Approximate values from a learned model for known or invented materials:

A neutral thulium vacancy in TmFe₂Ge₂ (space group No. 139) (Tm-rich limit) was studied in ML-r²SCAN, where its E_form equals 3.99 eV.
Within ML-r²SCAN, a neutral boron vacancy in BaB₂Se₄ (space group No. 9) (B-rich limit) is found to have an E_form of 1.89 eV.
Within ML-r²SCAN, a neutral silicon vacancy in YV₂Si₂ (space group No. 139) (Si-rich limit) is found to have an E_form of 3.81 eV.
Within ML-r²SCAN, a neutral silver vacancy in MgPd₃Ag₂ (space group No. 164) (Ag-rich limit) is found to have an E_form of 1.16 eV.
A neutral sulfur vacancy in S₆O₁₈ (space group No. 2) (S-rich limit) was studied in ML-r²SCAN, where its E_form equals 6.43 eV.
A neutral oxygen vacancy in NaCdVO₄ (space group No. 63) (O-rich limit) was studied in ML-r²SCAN, where its E_form equals 4.66 eV.
A neutral hafnium vacancy in Ca₃Ce₂HfP₆ (space group No. 12) (Hf-rich limit) was studied in ML-r2SCAN+rVV10, where its E_form equals 7.20 eV.
Within ML-r²SCAN, a neutral iridium vacancy in Ga₄IrO₈ (space group No. 12) (Ir-rich limit) is found to have an E_form of 3.46 eV.
Within ML-r2SCAN+rVV10, a neutral actinium vacancy in Tl₃AcSc₂Se₆ (space group No. 12) (Ac-rich limit) is found to have an E_form of 5.93 eV.
A neutral Au vacancy in Au3Al (space group Pm-3) (Au-rich) was studied in ML-r²SCAN, where its E_form equals 0.50 eV.
Within ML-r²SCAN, a neutral oxygen vacancy in double perovskite La₂MgZrO₆ (O-rich limit) is found to have an E_form of 7.01 eV.
Within ML-r²SCAN, a neutral silver vacancy in GdAgIn₂ (space group No. 63) (Ag-rich limit) is found to have an E_form of 0.68 eV.
Within ML-r²SCAN, a neutral lanthanum vacancy in LaCo₂As₂ (space group No. 129) (La-rich limit) is found to have an E_form of 4.44 eV.
A neutral nickel vacancy in Zr₄NiZn₃ (space group No. 123) (Ni-rich limit) was studied in ML-r²SCAN, where its E_form equals 1.43 eV.
Within ML-r2SCAN+U, a neutral oxygen vacancy in LiMn₂SnO₄ (space group No. 64) (O-rich limit) is found to have an E_form of 4.03 eV.
A neutral germanium vacancy in In₂Ge₃IrO₈ (space group No. 174) (Ge-rich limit) was studied in ML-r²SCAN, where its E_form equals 1.82 eV.
Within ML-r2SCAN+rVV10, a neutral nitrogen vacancy in Y₃Nb₉AlN₇ (space group No. 87) (N-rich limit) is found to have an E_form of 3.55 eV.
Within ML-r²SCAN, a neutral strontium vacancy in Sr₂CrMoO₆ (space group No. 87) (Sr-rich limit) is found to have an E_form of 5.37 eV.
Within ML-r²SCAN, a neutral O vacancy in SnTa2O6 (space group P-31m) (O-rich) is found to have an E_form of 5.84 eV.
Within ML-r2SCAN+rVV10, a neutral germanium vacancy in GeSb₄Se₈ (space group No. 216) (Ge-rich limit) is found to have an E_form of 1.37 eV.
Within ML-r2SCAN+rVV10, a neutral niobium vacancy in GaNbSe (space group No. 129) (Nb-rich limit) is found to have an E_form of 2.26 eV.
Within ML-r²SCAN, a neutral aluminum vacancy in Rh₂TaAl (space group No. 225) (Al-rich limit) is found to have an E_form of 2.36 eV.
A neutral nitrogen vacancy in Mg₂VO₃N (space group No. 62) (N-rich limit) was studied in ML-r²SCAN, where its E_form equals 3.23 eV.
A neutral Pu vacancy in Li2Cu2PuS4 (space group C2/m) (Pu-rich) was studied in ML-r²SCAN, where its E_form equals 6.85 eV.